Estimates, from a fitted model

For each compound: ML-estimated enthalpy of formation [eV/atom]; ML-estimated bulk modulus [GPa]; ML-estimated Debye θ [K]
Sc2Sn2O7 is -2.9 206 600
Li8VH2N5 is -0.75 56 630
Cl12Bi4O13 is -0.51 22.3 177
Cu3SiS3 is -0.49 72 293
TlBr3 is -0.58 12.7 104
Sc4C3 is -0.73 131 583
NH4Ga(SO4)2 is -1.3 35.0 402
Rb5Sn2I9 is -1.2 10.1 108